* CuGe2Bi3 (001) surface (space group Cc): ML-r²SCAN E_surf 0.38 J/m2
* CrZr6Br12 (100) surface (space group P42/n): ML-r²SCAN E_surf 0.10 J/m2
* CrTa17N9 (311) surface (space group Cm): ML-r²SCAN E_surf 2.98 J/m2
* TiNbGe4 (001) surface (space group F222): ML-r²SCAN E_surf 1.71 J/m2
* La8Au2Si (10-1) surface (space group C2/m): ML-r²SCAN E_surf 0.81 J/m2
* CoCuP (space group P4/nmm), (100) surface: ML-r²SCAN E_surf 1.35 J/m2
* ZnErSbTe (11-20) surface (space group R3m): ML-r2SCAN+rVV10 E_surf 0.74 J/m2
* InSiS3 (space group P1), (10-2) surface: ML-r2SCAN+rVV10 E_surf 0.33 J/m2
* BaMgInSn2 (112) surface (space group I4mm): ML-r²SCAN E_surf 0.44 J/m2
* Li2MgAl (space group R-3m), (01-15) surface: ML-r²SCAN E_surf 0.77 J/m2
* Zn3TiSn2N6 (100) surface (space group Pna21): ML-r²SCAN E_surf 1.56 J/m2
* Mg3Se2O (10-10) surface (space group P63/mmc): ML-r2SCAN+rVV10 E_surf 0.83 J/m2
* VMn2Ni9 (space group P4/mmm), (110) surface: ML-r²SCAN E_surf 2.59 J/m2
* ScPb4Se5 (space group Immm), (010) surface: ML-r2SCAN+rVV10 E_surf 0.35 J/m2
* Pt3TeSe3 (10-14) surface (space group R3m): ML-r2SCAN+rVV10 E_surf 0.72 J/m2
* La3Zr10Pt7Au2 (space group P63/mcm), (10-10) surface: ML-PBEsol E_surf 1.54 J/m2
* K2Al2FeTc4Ge5 (010) surface (space group Cm): ML-r²SCAN E_surf 0.92 J/m2
* U2I5F (001) surface (space group Pmma): ML-r²SCAN E_surf 0.04 J/m2
* NbMn2B (151) surface (space group Cmcm): ML-r²SCAN E_surf 2.73 J/m2
* Fe5Ge3 (001) surface (space group Pbam): ML-r²SCAN E_surf 1.27 J/m2
* GeReO4 (space group P-1), (-221) surface: ML-r²SCAN E_surf 1.24 J/m2
* Zr3Si2 (100) surface (space group P4/mbm): ML-r²SCAN E_surf 2.13 J/m2
* Y16O7FeF32 (11-1) surface (space group P1): ML-r2SCAN+rVV10 E_surf 0.86 J/m2
* CuAsS2 (010) surface (space group Pnma): ML-r2SCAN+rVV10 E_surf 0.41 J/m2